Estimates from a network trained on simulations for known or invented materials (not simulated directly).

Calculations on monoclinic Cu5 In1 O4 [C2/c] with ML-HSE yield a total (electronic + ionic) dielectric constant of 9. Calculations on orthorhombic O6 Sb2 Sr1 [Pnma] with ML-r2SCAN and HSE06 yield a total (electronic + ionic) dielectric constant of 11. With ML-r²SCAN, we obtain for monoclinic C16H18O4 [P21/c] a total (electronic + ionic) dielectric constant of 3.9. With ML-r²SCAN, we obtain for orthorhombic Gd4 Lu3 O12 Y1 [Pnma] a total (electronic + ionic) dielectric constant of 26. Calculations on tetragonal Al2 Ba1 Te4 [I422] with ML-r2SCAN and r2SCAN+rVV10 yield a total (electronic + ionic) dielectric constant of 10. With ML-r2SCAN+rVV10 and HSE06, we obtain for orthorhombic Cd3 Mn1 Se4 [Pmn21] a total (electronic + ionic) dielectric constant of 9. Calculations on orthorhombic Au1 Ga1 N2 [Pmc21] with ML-r²SCAN yield a total (electronic + ionic) dielectric constant of 12. Calculations on CdAs2O6 [P-31m] with ML-r²SCAN yield a total (electronic + ionic) dielectric constant of 11. Calculations on orthorhombic N1 Nb2 O5 Y1 [Pnma] with ML-r²SCAN yield a total (electronic + ionic) dielectric constant of 42. Calculations on cubic Ba2 O6 Tc1 Th1 [Fm-3m] with ML-r²SCAN yield a total (electronic + ionic) dielectric constant of 27. With ML-r2SCAN and HSE06, we obtain for monoclinic Al1 As2 Be8 In1 Se8 [P21] a total (electronic + ionic) dielectric constant of 8. Calculations on trigonal Cl2 V1 [P-3m1] with ML-r2SCAN+U+rVV10 and HSE06 yield a total (electronic + ionic) dielectric constant of 4.3. Calculations on cubic Al7 As8 In1 [F-43m] with ML-r2SCAN and r2SCAN+rVV10 yield a total (electronic + ionic) dielectric constant of 11. Calculations on Sc2P2O7F2 [R-3] with ML-r²SCAN yield a total (electronic + ionic) dielectric constant of 8. With ML-r²SCAN, we obtain for orthorhombic Mo1 N5 Y3 [Pbcn] a total (electronic + ionic) dielectric constant of 23. With ML-r2SCAN and r2SCAN+rVV10, we obtain for orthorhombic As2 K2 Pd1 [Cmcm] a total (electronic + ionic) dielectric constant of 12.